# Predictions of a model fitted to DFT for possibly hypothetical materials

When Al on Mg's site in MgCd3S4 (P-43m) (in the growth that favours it most) is calculated with ML-r²SCAN+rVV10 with HSE06 band edges (remark: further charges may be stable), the formation energy at the VBM for charge state -1 is 4.4 eV.
When interstitial nitrogen in Sr2O(CN2) (R-3m, No. 166) (under the most favorable growth conditions for the defect) is calculated with ML-r²SCAN with HSE06 band edges (remark: further charges may be stable), the formation energy at the VBM for charge state -1 is 6.7 eV.
We ran ML-r²SCAN+rVV10 with HSE06 band edges on a gold vacancy defect in BaLaAuPoSe2 (Cmcm, No. 63) (under the most favorable growth conditions for the defect) (remark: further charges may be stable) and found that its formation energy at the VBM for charge state -1 is 0.9 eV.
When Rh on La's site in La3RhO6 (R-3) (in the growth that favours it most) is calculated with ML-r²SCAN with HSE06 band edges (remark: further charges may be stable), the formation energy at the VBM for charge state -1 is 3.5 eV.
When F on S's site in AgHg2BS4 (Pmn21) (in the growth that favours it most) is calculated with ML-r²SCAN with HSE06 band edges (remark: further charges may be stable), the formation energy at the VBM for charge state -1 is 2.5 eV.
When a substitutional fluorine impurity at the sulfur site in CdS (P63mc, No. 186) (under the most favorable growth conditions for the defect) is calculated with ML-r²SCAN with HSE06 band edges (remark: further charges may be stable), the formation energy at the VBM for charge state -1 is 3.5 eV.
We ran ML-r²SCAN with HSE06 band edges on a substitutional nitrogen impurity at the oxygen site in Sc2TiO5 (P21/c, No. 14) (under the most favorable growth conditions for the defect) (remark: further charges may be stable) and found that its formation energy at the VBM for charge state -1 is 4.5 eV.
We ran ML-r²SCAN with HSE06 band edges on hydrogen in an interstitial position in EuCuScSe2S (Cmcm, No. 63) (under the most favorable growth conditions for the defect) (remark: further charges may be stable) and found that its formation energy at the VBM for charge state -1 is 3.2 eV.
We ran ML-r²SCAN with HSE06 band edges on a zinc-on-fluorine antisite defect in BaZn2F6 (C2/m, No. 12) (under the most favorable growth conditions for the defect) (remark: further charges may be stable) and found that its formation energy at the VBM for charge state -1 is 7.7 eV.
When Mo on F's site in K6HF5 (C2/m) (in the growth that favours it most) is calculated with ML-r²SCAN with HSE06 band edges (remark: further charges may be stable), the formation energy at the VBM for charge state -1 is 8.6 eV.
When a substitutional rhodium impurity at the germanium site in Ge2SSe (R3m, No. 160) (under the most favorable growth conditions for the defect) is calculated with ML-r²SCAN+rVV10 with HSE06 band edges (remark: further charges may be stable), the formation energy at the VBM for charge state -1 is 1.7 eV.
When a substitutional selenium impurity in Te (P3121, No. 152) (under the most favorable growth conditions for the defect) is calculated with ML-r²SCAN+rVV10 with HSE06 band edges (remark: further charges may be stable), the formation energy at the VBM for charge state -1 is 1.1 eV.
When a substitutional nitrogen impurity at the oxygen site in Ge2TeO (Pm, No. 6) (under the most favorable growth conditions for the defect) is calculated with ML-r²SCAN+rVV10 with HSE06 band edges (remark: further charges may be stable), the formation energy at the VBM for charge state -1 is 1.3 eV.
When a substitutional vanadium impurity at the cerium site in Ag2CeTe3 (C2/m, No. 12) (under the most favorable growth conditions for the defect) is calculated with ML-r²SCAN+rVV10 with HSE06 band edges (remark: further charges may be stable), the formation energy at the VBM for charge state -1 is 1.4 eV.
When interstitial oxygen in LaO(O3) (Pcca, No. 54) (under the most favorable growth conditions for the defect) is calculated with ML-r²SCAN with HSE06 band edges (remark: further charges may be stable), the formation energy at the VBM for charge state -1 is 3.5 eV.
When a substitutional arsenic impurity at the selenium site in AgGaSe2 (I-42d, No. 122) (under the most favorable growth conditions for the defect) is calculated with ML-r²SCAN+rVV10 with HSE06 band edges (remark: further charges may be stable), the formation energy at the VBM for charge state -1 is 1.6 eV.
When a substitutional hydrogen impurity at the oxygen site in CaBi6V4O20 (P-1, No. 2) (under the most favorable growth conditions for the defect) is calculated with ML-r²SCAN with HSE06 band edges (remark: further charges may be stable), the formation energy at the VBM for charge state -1 is 5.4 eV.
When hydrogen in an interstitial position in BiSnSbO6 (P-31c, No. 163) (under the most favorable growth conditions for the defect) is calculated with ML-r²SCAN with HSE06 band edges (remark: further charges may be stable), the formation energy at the VBM for charge state -1 is 4.4 eV.
When interstitial S in CaIn2S4 (Fd-3m) (in the growth that favours it most) is calculated with ML-r²SCAN with HSE06 band edges (remark: further charges may be stable), the formation energy at the VBM for charge state -1 is 3.8 eV.
We ran ML-r²SCAN+rVV10 with HSE06 band edges on a gallium-on-indium antisite defect in InGaAlAs3 (Imm2, No. 44) (under the most favorable growth conditions for the defect) (remark: further charges may be stable) and found that its formation energy at the VBM for charge state -1 is 2.1 eV.
When a substitutional carbon impurity at the oxygen site in Zn7Ge14TeO38 (I222, No. 23) (under the most favorable growth conditions for the defect) is calculated with ML-r²SCAN with HSE06 band edges (remark: further charges may be stable), the formation energy at the VBM for charge state -1 is 9.0 eV.
We ran ML-r²SCAN with HSE06 band edges on a calcium vacancy defect in Ba2CaWO6 (P21/c, No. 14) (under the most favorable growth conditions for the defect) (remark: further charges may be stable) and found that its formation energy at the VBM for charge state -1 is 4.1 eV.
We ran ML-r²SCAN with HSE06 band edges on F vacancy in MgSbF5 (C2/c) (in the growth that favours it most) (remark: further charges may be stable) and found that its formation energy at the VBM for charge state -1 is 6.2 eV.
When a selenium vacancy defect in Si2SeS3 (Cm, No. 8) (under the most favorable growth conditions for the defect) is calculated with ML-r²SCAN+rVV10 with HSE06 band edges (remark: further charges may be stable), the formation energy at the VBM for charge state -1 is 4.9 eV.
When a substitutional tungsten impurity at the tantalum site in NaTa3O8 (Cmcm, No. 63) (under the most favorable growth conditions for the defect) is calculated with ML-r²SCAN with HSE06 band edges (remark: further charges may be stable), the formation energy at the VBM for charge state -1 is 5.3 eV.
When a substitutional manganese impurity at the gallium site in GaAlF6 (R-3, No. 148) (under the most favorable growth conditions for the defect) is calculated with ML-r²SCAN with HSE06 band edges (remark: further charges may be stable), the formation energy at the VBM for charge state -1 is 6.1 eV.
When S on La's site in LaInP2S6 (P21) (in the growth that favours it most) is calculated with ML-r²SCAN+rVV10 with HSE06 band edges (remark: further charges may be stable), the formation energy at the VBM for charge state -1 is 2.4 eV.
When interstitial H in Zr3O3N2 (Cm) (in the growth that favours it most) is calculated with ML-r²SCAN with HSE06 band edges (remark: further charges may be stable), the formation energy at the VBM for charge state -1 is 4.5 eV.
When F on Se's site in Zn3TeSe2 (Cc) (in the growth that favours it most) is calculated with ML-r²SCAN+rVV10 with HSE06 band edges (remark: further charges may be stable), the formation energy at the VBM for charge state -1 is 3.3 eV.
We ran ML-r²SCAN with HSE06 band edges on a silver vacancy defect in CeAg3F7 (Cm, No. 8) (under the most favorable growth conditions for the defect) (remark: further charges may be stable) and found that its formation energy at the VBM for charge state -1 is 1.8 eV.
We ran ML-r²SCAN+rVV10 with HSE06 band edges on a substitutional phosphorus impurity at the sulfur site in Cd4Te3S (Pmn21, No. 31) (under the most favorable growth conditions for the defect) (remark: further charges may be stable) and found that its formation energy at the VBM for charge state -1 is 1.4 eV.
We ran ML-r²SCAN+rVV10 with HSE06 band edges on a substitutional sodium impurity at the tellurium site in InSiTe3 (C2/m, No. 12) (under the most favorable growth conditions for the defect) (remark: further charges may be stable) and found that its formation energy at the VBM for charge state -1 is 2.1 eV.